# Learned estimates of DFT results for materials that may not exist (not calculations)

SrNiGe (space group R-3) by ML-r2SCAN → first moment of the normalized phonon density of states 148 1/cm
potassium zinc zirconium sulfide (K2Zn2ZrS5) (space group #12) by ML-r²SCAN+rVV10 → first moment of the normalized phonon density of states 182 1/cm
lithium silver telluride (Li2Ag4Te3) (space group #14) by ML-r2SCAN → first moment of the normalized phonon density of states 115 1/cm
niobium iron boride (Nb2FeB2) (space group #127) by ML-r2SCAN → first moment of the normalized phonon density of states 350 1/cm
SrSn3Se3S3 (space group #1) by ML-r²SCAN+rVV10 → first moment of the normalized phonon density of states 150 1/cm
NbOBr3 (space group #113) by ML-r²SCAN+rVV10 → first moment of the normalized phonon density of states 197 1/cm
Rh2(SeO4)3 (space group R-3) by ML-r2SCAN → first moment of the normalized phonon density of states 418 1/cm
VCrGe3Te10 (space group P-6m2) by ML-r²SCAN+rVV10 → first moment of the normalized phonon density of states 128 1/cm
Zn3Cu6Sn3S8O4 (space group #21) by ML-r2SCAN → first moment of the normalized phonon density of states 226 1/cm
scandium indium sulfide (Sc2InS) (space group #166) by ML-r²SCAN+rVV10 → first moment of the normalized phonon density of states 193 1/cm
Li4As2O7 (space group #2) by ML-r2SCAN → first moment of the normalized phonon density of states 429 1/cm
Yb2O2Se (space group #164) by ML-r2SCAN → first moment of the normalized phonon density of states 236 1/cm
magnesium palladium phosphide (MgPdP) (space group #11) by ML-r2SCAN → first moment of the normalized phonon density of states 195 1/cm
Li3PTa4 (space group #156) by ML-r2SCAN → first moment of the normalized phonon density of states 231 1/cm
Na3AlCdSnP4 (space group I-42d) by ML-r2SCAN → first moment of the normalized phonon density of states 194 1/cm
strontium silver tin oxide (Sr2AgSnO6) (space group #14) by ML-r2SCAN → first moment of the normalized phonon density of states 289 1/cm
Ba4Mg3BeSiSe10 (space group #40) by ML-r²SCAN+rVV10 → first moment of the normalized phonon density of states 161 1/cm
platinum tantalum nitride (Pt2TaN3) (space group #36) by ML-r2SCAN → first moment of the normalized phonon density of states 362 1/cm
silver rhodium fluoride (AgRhF6) (space group #166) by ML-r2SCAN → first moment of the normalized phonon density of states 264 1/cm
Sr3Sc2TeO9 (space group #186) by ML-r2SCAN → first moment of the normalized phonon density of states 326 1/cm
Sm(OH)2Cl (space group #62) by ML-r2SCAN → first moment of the normalized phonon density of states 743 1/cm
calcium gallium scandium oxide (CaGaScO4) (space group #91) by ML-r²SCAN+U → first moment of the normalized phonon density of states 359 1/cm
C6H6Ga2O6 (space group #12) by ML-r²SCAN+rVV10 → first moment of the normalized phonon density of states 940 1/cm
antifluorite Na2O by ML-r²SCAN+rVV10 → first moment of the normalized phonon density of states 246 1/cm